About these data: all values are estimated by a machine-learned model of the named method and are neither calculated nor measured. Some random noise has been added.

Note that the surrogate DFT (r2SCAN) relaxed work of separation for an overlayer of CuPd(110) on dimolybdenum nitride (001) with 1/3 ML of Cl at the buried interface (remark: not checked against measurements) is 0.05 J m-2.
Property: work of separation; system: the interface between silver(111) and TiSi-terminated pentatitanium trisilicide (10-11) containing 13.9 atoms/nm² of Si (remark: this method has passed no lab check, and failed one on pairs that react); surrogate r²SCAN+rVV10 value: 1.5 J m-2.
System: vanadium at an interstitial site at the interface of silicon(100) with an overlayer of Sc0.9Al0.1O1.5 (remark: an idealized interface; a learned potential made the glass); functional: surrogate DFT (r2SCAN); dopant segregation energy (best interface site relative to the semiconductor interior, negative if the interface is preferred): -1.78 eV.
Density functional theory with surrogate hybrid DFT (HSE06) puts the binding energy (positive if they attract) (between neutral defects) for Sc on Si's site next to interstitial Cr in zinc-blende SiGe (F-43m, an ordered alloy) at about 1.9 eV.
The complex binding energy for neutral pair from neutral constituents (isolated defects minus complex) obtained with surrogate hybrid DFT (HSE06) for a carbon–palladium defect pair (C_i–Pd_Zr) in ZrSiO4 (No. 141) is about 3.4 eV.
As for a hydrogen–scandium defect pair (H(i)–Sc(i)) in wurtzite zinc(II) oxide (P63mc), the binding energy (energy released on pairing) for neutral pair from neutral constituents with surrogate hybrid DFT (HSE06) comes out at 1.3 eV.
The surrogate DFT (r2SCAN) segregation energy (final minus initial energy as the dopant leaves the semiconductor interior for the best interface site) for one Sn atom in place of a host Si atom at the boundary between silicon(110) and a film of cobalt monosilicide (remark: an idealized interface) is -0.9 eV.
Note on a pair made of a Pt-on-Si substitution and a F-on-Si substitution (Pt(Si)–F(Si)) in zinc blende SiGe (ordered mixed crystal): association energy (neutral pair from neutral constituents, positive if bound) with surrogate hybrid DFT (HSE06) is about 0.9 eV.
In the surrogate DFT (r2SCAN) description of the chromium(110)/rutile-structured germanium dioxide (110) boundary decorated with an amount of Cl equivalent to 0.42 ML (remark: not checked against measurements), the work of adhesion (energy per area to part the interface into relaxed surfaces, leaving the impurity where the energy is lower) is 0.1 J m-2.
The interstitial binding energy (relative to the existing neutral cluster and a distant neutral interstitial, positive if bound) obtained with surrogate hybrid DFT (HSE06) for the complex formed when one Sc atom in an interstitial position joins a monovacancy with three Ge substituted in its first shell in Si is 2.9 eV.
According to surrogate hybrid DFT (HSE06), the incremental binding energy (separate cluster and interstitial minus the combined complex, all neutral) for interstitial Ag bound to a vacant site bordered by two C in substitutional positions in diamond-cubic Ge equals 4.15 eV.
If surrogate r²SCAN+rVV10 is used for Ru-terminated ruthenium monosilicide (111) coated with sodium(110), with Cl at 1/3 monolayer coverage at the boundary (remark: this method has passed no lab check, and failed one on pairs that react), the resulting relaxed interfacial work of separation is about 1.5 J m-2.
For an extra F atom between lattice sites at the interface of silicon(110) with an overlayer of TaIr3 (relaxed from COD 1538001) (remark: an idealized interface), the surrogate DFT (r2SCAN) bulk-to-interface segregation energy is -2.3 eV.
The surrogate DFT (r2SCAN) prediction for the impurity-modified work of separation of the lead(111)/ruthenium diboride (110) boundary decorated with 3.6e14 atoms/cm² of N (remark: not checked against measurements) is about 1.2 J m-2.
With the surrogate DFT (r2SCAN) functional, the interface segregation energy for iridium (fcc) on silicon(111) with substitutional Ge on the Si site at the interface (remark: an idealized interface) works out to 0.2 eV.
